Formula	Space group	Functional	Remark	Result
film of MgI₂ (0001) on Ba₂SnO₄ (001), lattice match 2	-	ML-r²SCAN+rVV10 with HSE06 band edges	-	VBO (MgI₂ relative to Ba₂SnO₄) -1.73 eV
Hg impurity in W at T = 400 K	-	ML-r2SCAN	-	ΔG_seg (bulk → GB) -1.79 eV
Ti₅H₂N₈	I4̄2d, #122	ML-r2SCAN	-	modulus of rigidity 67 GPa
P42/mnm TaO2(100) on Fm-3m Cs2ZrCl6(110)	-	ML-r²SCAN+rVV10 with HSE06 band edges	this method failed a lab check	n-type barrier height 0.61 eV
RuZnN₂	I4̄2d, #122	ML-r2SCAN	-	K0 185 GPa
Ni₂Ti₆N	C2/m, #12	ML-r2SCAN	-	K0 158 GPa
Mo₂Ba₂N₅	C2/m, #12	ML-r2SCAN	-	K0 100 GPa
non-crystalline TeSiTiOx (Te:Si:Ti = 68:23:9)	-	ML-r2SCAN	a learned potential made the glass	εs 16.4